ML estimates for possibly hypothetical materials (not calculations):

We ran ML-r²SCAN+rVV10 with HSE06 band edges on the Mg(0001)–rutile-type SiO2(110) interface and found that its φBn is 2.9 eV.